Surrogate-model predictions

According to estimated HSE06, As on C's site next to interstitial O in 4H-SiC (P63mc) has an E_bind (neutral pair from neutral constituents, isolated defects minus complex) of -0.02 eV.
According to ML-HSE06, Li on Hf's site next to Li on Hf's site in monoclinic HfO2 (P21/c) has an E_bind (Li_{Hf} (q = -1) + Li_{Hf} (q = 0) → (Li_{Hf}-Li_{Hf}) (q = -1), isolated defects minus complex) of 1.3 eV.
According to ML-HSE06, the chlorine interstitial adjacent to nitrogen replacing oxygen (Cl_{i}–N_{O}) in alpha-aluminum oxide (R-3c) has an E_bind (Fermi level at the valence band maximum, isolated defects minus complex) of -0.21 eV.
At the surrogate HSE06 level, the cobalt interstitial adjacent to barium replacing zirconium (Co_{i}–Ba_{Zr}) in monoclinic zirconium dioxide (P21/c) shows an E_bind (Ba_{Zr} (q = -2) + Co_{i} (q = +2) → (Ba_{Zr}-Co_{i}) (q = 0), isolated defects minus complex) of 1.17 eV.